Surrogate-model predictions

ML-r2SCAN+rVV10 gives the Ta(110)–Ga2O3(100) (β-gallia structure) interface (remark: this method failed a lab check: a work of adhesion's change between two substrates) a work of separation of 2.09 J m-2.
ML-r2SCAN+rVV10 gives Pm-3n Nb3Au(100) on R-3m MoB2(10-11) a work of separation of 4.53 J m-2.